Values estimated by a neural network for materials that may not exist (not simulated directly)

We ran ML-r2SCAN+U on TiLaSiO$_{5}$ (space group P$\bar{1}$, no. 2) (remark: without LO-TO splitting) and found that its highest zone-center phonon frequency is 953 cm⁻¹. We ran ML-r2SCAN on NbLa$_{3}$O$_{7}$ (space group C222$_{1}$, no. 20) and found that its bulk modulus is 131 GPa. We ran ML-r2SCAN on crystalline IrFe/a-SiO$_{2}$ (remark: a learned potential made the glass; this method failed a lab check) and found that its effective work function is 4.8 eV. We ran ML-r2SCAN+rVV10 on the In_Mn–Mn_In double antisite in InMn$_{2}$AgSe$_{4}$ (space group I$\bar{4}$2m, no. 121) (charge: 0) and found that its energy to exchange two nearby atoms is 0.3 eV. When V3Ir on amorphous SiO2 is calculated with ML-r2SCAN (remark: a learned potential made the glass; this method failed a lab check), the effective work function is 4.1 eV. We ran ML-HSE06 on Cs2GaN (space group P63/mmc) and found that its predicted band gap is 0.0 eV. We ran ML-r2SCAN on Ti26Ag3Sn3Se22 (space group Pm) and found that its bulk modulus is 85 GPa. We ran ML-PBEsol on In$_{3}$Pd (space group P4/mmm, no. 123) and found that its resistivity at 300 K is 12 μΩ cm. We ran ML-r2SCAN on Bi3Mn on amorphous HfO2 (remark: a learned potential made the glass; this method failed a lab check) and found that its effective work function is 4.4 eV. When Sn$_{2}$CdMgP$_{4}$ (space group I$\bar{4}$, no. 82) is calculated with ML-r2SCAN, the hole mass is 0.6 m_e. We ran an ML model of a dielectric-dependent hybrid+SOC on β-In0.5Ga1.5O3/β-Al1.25Ga0.75O3 on β-Ga2O3(−201) (remark: this method failed a lab check) and found that its electron barrier from the first layer into the second is 1.2 eV. When PuGaLaO$_{6}$ (space group P$\bar{3}$1c, no. 163) is calculated with ML-r2SCAN, the mean electron effective mass is 19 electron masses.